Surrogate-model predictions

According to ML-predicted HSE06, Ca on the Sn site complexed with Ga on the Sn site in rutile tin dioxide (P42/mnm) has a pairing energy (> 0 is attractive) for neutral pair from neutral constituents of 1.13 eV.
At the estimated HSE06 level, Br on the As site complexed with N in an interstitial position in zinc-blende aluminum arsenide shows a pairing energy (> 0 is attractive) for Br_As^{×} + N_i′ → (Br_As–N_i)′ of 0.61 eV.